Estimates for ideal, clean interfaces

| crystal | functional | remark | result |
|---|---|---|---|
| tetragonal SnO(001) covered by orthorhombic P(010) | estimated r²SCAN+rVV10 | - | work per unit area to separate the interface into two free surfaces 0.31 J m⁻² |
| Ni(111) bonded to BeO(11−20) | estimated r²SCAN+rVV10 | this method failed a lab check: a work of adhesion's change between two substrates | reversible work per unit area to separate the interface into two free surfaces 0.91 J m⁻² |
| I41/amd ThSiO4(100) on P21/m V2O5(001) | estimated r²SCAN+rVV10 | - | work per unit area to separate the interface into two free surfaces 0.69 J m⁻² |
| P42/mnm ZnF2(101) on R-3m RbTbSe2(10-14) | estimated r²SCAN+rVV10 | - | work per unit area to separate the interface into two free surfaces 0.74 J m⁻² |
| rhombohedral LaAlO3(11-20) covered by rhombohedral GeTe(11-20) | estimated r²SCAN+rVV10 | - | work per unit area to separate the interface into two free surfaces 0.71 J m⁻² |
| delafossite CuCrO2(11-20) covered by hexagonal Be(0001) | estimated r²SCAN+rVV10 | this method failed a lab check: work of separation | work per unit area to separate the interface into two free surfaces 1.76 J m⁻² |
| hexagonal PtSn(10-10) covered by monoclinic NbAs2(20-1) | estimated r²SCAN+rVV10 | - | work per unit area to separate the interface into two free surfaces 1.56 J m⁻² |
| Pm-3m AuZn(111) on Fm-3m BaO(100) | estimated r²SCAN+rVV10 | this method failed a lab check: work of separation | work per unit area to separate the interface into two free surfaces 1.13 J m⁻² |
| La(001) bonded to polar orthorhombic hafnia-type HfO2(100) | estimated r²SCAN+rVV10 | this method failed a lab check: a work of adhesion's change between two substrates | reversible work per unit area to separate the interface into two free surfaces 1.83 J m⁻² |
| B2 TiTc(110) covered by hexagonal Ti5Si3(10-11) | estimated r²SCAN+rVV10 | - | work per unit area to separate the interface into two free surfaces 4.15 J m⁻² |
| β-Mo2N(001) covered by orthorhombic Y3Ge5(001) | estimated r²SCAN+rVV10 | - | work per unit area to separate the interface into two free surfaces 3.74 J m⁻² |
| hexagonal Na3P(10-10) covered by fcc Pt(111) | estimated r²SCAN+rVV10 | this method failed a lab check: work of separation | work per unit area to separate the interface into two free surfaces 1.91 J m⁻² |
| P6/mmm NbAu2(11-20) on P63/mmc Be(0001) | estimated r²SCAN+rVV10 | - | work per unit area to separate the interface into two free surfaces 3.76 J m⁻² |
| tetragonal Fe2B(001) covered by fcc Ni(110) | estimated r²SCAN+rVV10 | - | work per unit area to separate the interface into two free surfaces 4.56 J m⁻² |
| B2 ErMg(111) covered by rhombohedral Pt3Te4(0001) | estimated r²SCAN+rVV10 | - | work per unit area to separate the interface into two free surfaces 2.53 J m⁻² |
| rhombohedral LaAlO3(10-14) covered by C15 YRh2(110) | estimated r²SCAN+rVV10 | this method failed a lab check: work of separation | work per unit area to separate the interface into two free surfaces 1.88 J m⁻² |
| orthorhombic FeAl3Si2(001) covered by cubic TbHg(100) | estimated r²SCAN+rVV10 | - | work per unit area to separate the interface into two free surfaces 2.89 J m⁻² |
| R3m Sb2TeSe2(0001) on Pnma GeS(001) | estimated r²SCAN+rVV10 | - | work per unit area to separate the interface into two free surfaces 0.22 J m⁻² |
| Pnma Pt3Ge2(001) on P63/mmc LiO(10-10) | estimated r²SCAN+rVV10 | this method failed a lab check: work of separation | work per unit area to separate the interface into two free surfaces 1.07 J m⁻² |
| B2 VTc(110) covered by bcc V(110) | estimated r²SCAN+rVV10 | - | work per unit area to separate the interface into two free surfaces 6.49 J m⁻² |
| cubic Fe(110) covered by cubic LaPb3(110) | estimated r²SCAN+rVV10 | - | work per unit area to separate the interface into two free surfaces 2.21 J m⁻² |
| tetragonal Sm2O2Te(103) covered by tetragonal V3B2(100) | estimated r²SCAN+rVV10 | this method failed a lab check: work of separation | work per unit area to separate the interface into two free surfaces 2.29 J m⁻² |
| monoclinic LaNbO4(110) covered by cubic MgAu(100) | estimated r²SCAN+rVV10 | this method failed a lab check: work of separation | work per unit area to separate the interface into two free surfaces 0.97 J m⁻² |
| cubic Rb2O(111) covered by tetragonal PrOI(001) | estimated r²SCAN+rVV10 | - | work per unit area to separate the interface into two free surfaces 0.2 J m⁻² |